A fitted model's guesses for possibly hypothetical materials (not simulated directly).

ML-r2SCAN+rVV10 shifted to the HSE06 gap run on AsCd3I3 in Pm, #6 finished: Abbe number = 8.6
ML-r2SCAN+rVV10 shifted to the HSE06 gap run on TiMoO4F2 in Pm finished: Abbe number = 18.7
ML-r2SCAN+rVV10 shifted to the HSE06 gap run on C14H16ClNO2 in P21, #4 finished: Abbe number = 28.5
ML-r2SCAN shifted to the HSE06 gap run on F6KRhZn in P-31c, #163 finished: Abbe number = 52.1
ML-r2SCAN shifted to the HSE06 gap run on GaHNaP in P3m1, #156 finished: Abbe number = 9.6
ML-r2SCAN+rVV10 shifted to the HSE06 gap run on K4I3F in Cmmm finished: Abbe number = 29.6
ML-r2SCAN+rVV10 shifted to the HSE06 gap run on F4H15Mo6NO in P-1, #2 finished: Abbe number = 8.4
ML-r2SCAN shifted to the HSE06 gap run on As7O19Sc in P-6c2, #188 finished: Abbe number = 41.8
ML-r2SCAN shifted to the HSE06 gap run on CoO6P2 in P-3m1, #164 finished: Abbe number = 73
ML-r2SCAN+U shifted to the HSE06 gap run on Cs2F5MgORb in P-1, #2 finished: Abbe number = 77
ML-r2SCAN shifted to the HSE06 gap run on AuF7Ge in P21, #4 finished: Abbe number = 28.8
ML-r2SCAN+rVV10 shifted to the HSE06 gap run on Cd3Cl11CsEuGa2 in P4/mbm, #127 finished: Abbe number = 22.0
ML-r2SCAN+rVV10 shifted to the HSE06 gap run on H20N18O8P2Pb in C2, #5 finished: Abbe number = 35.5
ML-r2SCAN shifted to the HSE06 gap run on Li2Au2SeS3 in C2 finished: Abbe number = 5.94
ML-r2SCAN+U shifted to the HSE06 gap run on Ni4O5Zn in Immm, #71 finished: Abbe number = 27.0
ML-r2SCAN shifted to the HSE06 gap run on FLa3Mo4S16 in P-1, #2 finished: Abbe number = 7.2